Output of a DFT surrogate for real and hypothetical materials:

With ML-r2SCAN+rVV10, we obtain for a-Te<sub>70</sub>S<sub>26</sub>Ga<sub>4</sub> (remark: a learned potential made the glass) a Young's modulus of 19.2 GPa.
With ML-r2SCAN+rVV10, we obtain for a-B<sub>2</sub>O<sub>3</sub>-Sc<sub>2</sub>O<sub>3</sub>-P<sub>2</sub>O<sub>5</sub> (molar ratio 57:32:11) (remark: a learned potential made the glass) a Young's modulus of 67 GPa.
Calculations on amorphous Ti65S24Zr11 oxide with ML-r2SCAN+rVV10 (remark: a learned potential made the glass) yield a Young's modulus of 86 GPa.
Calculations on a-C<sub>63</sub>N<sub>17</sub>Si<sub>20</sub> (mass density 3.011 g cm⁻³) with ML-r2SCAN+rVV10 (remark: a learned potential made the glass) yield a Young's modulus of 359 GPa.
Calculations on amorphous Co73B14Hf13 with ML-DFT (r2SCAN) (remark: a learned potential made the glass; the modulus is about 15% above a fully relaxed glass's) yield a Young's modulus of 160 GPa.
Calculations on a-TiO<sub>2</sub>-Y<sub>2</sub>O<sub>3</sub>-Ta<sub>2</sub>O<sub>5</sub> (molar ratio 71:16.8:12.3) with ML-r2SCAN+rVV10 (remark: a learned potential made the glass) yield a Young's modulus of 116 GPa.
Calculations on a-Te<sub>53</sub>Al<sub>25</sub>In<sub>22</sub> with ML-r2SCAN+rVV10 (remark: a learned potential made the glass) yield a Young's modulus of 31.2 GPa.
Calculations on Zr<sub>67</sub>Ge<sub>33</sub> amorphous alloy with ML-DFT (r2SCAN) (remark: a learned potential made the glass; the modulus is about 15% above a fully relaxed glass's) yield a Young's modulus of 114 GPa.
With ML-r2SCAN+rVV10, we obtain for a-SiO<sub>2</sub>-TiO<sub>2</sub>-CaO (molar ratio 50:39:11) (remark: a learned potential made the glass) a Young's modulus of 74 GPa.
With ML-r2SCAN+rVV10, we obtain for a-Al<sub>2</sub>O<sub>3</sub>-TiO<sub>2</sub>-HfO<sub>2</sub> (molar ratio 52.7:38.2:9.2) (remark: a learned potential made the glass) a Young's modulus of 154 GPa.
Calculations on a-Ta<sub>0.75</sub>Si<sub>0.25</sub>O<sub>1.88</sub>N<sub>0.33</sub> with ML-r2SCAN+rVV10 (remark: a learned potential made the glass) yield a Young's modulus of 99 GPa.
Calculations on amorphous Ce55Ga45 oxide with ML-r2SCAN+rVV10 (remark: a learned potential made the glass) yield a Young's modulus of 104 GPa.
With ML-r2SCAN+rVV10, we obtain for amorphous W51La49 oxide (remark: a learned potential made the glass) a Young's modulus of 52.1 GPa.
With ML-DFT (r2SCAN), we obtain for amorphous Fe54Ta35P11 (remark: a learned potential made the glass; the modulus is about 15% above a fully relaxed glass's) a Young's modulus of 159 GPa.
With ML-DFT (r2SCAN), we obtain for a-Ge<sub>78</sub>W<sub>14</sub>Ni<sub>8</sub> (remark: a learned potential made the glass; the modulus is about 15% above a fully relaxed glass's) a Young's modulus of 86 GPa.
Calculations on a-HfO<sub>2</sub>-Y<sub>2</sub>O<sub>3</sub>-Al<sub>2</sub>O<sub>3</sub> (molar ratio 71.8:21.8:6.4) with ML-r2SCAN+rVV10 (remark: a learned potential made the glass) yield a Young's modulus of 136 GPa.